Machine-learning estimates, not calculations

Task: estimate the estimated HSE06 result for a La atom occupying an In site beside a Ge atom occupying an In site in bixbyite In2O3 (remark: shallow levels aren't counted).
Answer: +2/+1 ionization level above the VBM 0.26 eV

Task: estimate the estimated HSE06 result for a complex of substitutional Sn on the Al site and a single Al vacancy at nearest-neighbour separation in wurtzite AlN (remark: shallow levels aren't counted).
Answer: transition level for -1/-2 relative to the VBM 2.4 eV

Q: What does ML-predicted HSE06 give for the Cu_i-N_i complex in baddeleyite-type HfO2 (remark: shallow levels aren't counted)?
A: The ε(+4/+3) − E_V is 1.49 eV.

Task: estimate the ML-HSE06 result for the nearest-neighbour pair of Re at a site normally held by Si and the O_N substitutional defect in β-Si3N4 (remark: shallow levels aren't counted).
Answer: 0/-1 charge-state transition energy above the VBM 3.84 eV

Q: What does ML-HSE06 give for a chlorine interstitial beside phosphorus in place of one indium atom in zinc-blende InP (space group F-43m) (remark: shallow levels aren't counted)?
A: The (+1/0) level measured from the valence band maximum is 1.11 eV.

Task: estimate the ML-predicted HSE06 result for the 1NN complex of substitutional As on the N site with Cl at an interstitial site in wurtzite GaN (remark: shallow levels aren't counted).
Answer: location of ε(+2/+1) above the valence band edge 0.19 eV

Task: estimate the estimated HSE06 result for N on O's site next to Sb on Al's site in corundum (Al2O3) (remark: shallow levels aren't counted).
Answer: +3/+2 level relative to the VBM 0.47 eV

Q: What does estimated HSE06 give for the Be_Si-Sb_Si complex in α-quartz SiO2 (remark: shallow levels aren't counted)?
A: The transition level above valence band (+1/0) is 1.25 eV.